Estimated by a model fitted to DFT

With estimated r2SCAN+rVV10, we obtain for Fd-3m YPt2(111) on R-3 CrCl3(0001) (remark: this method failed a lab check: work of separation) an ideal work of separation of 0.7 J m⁻².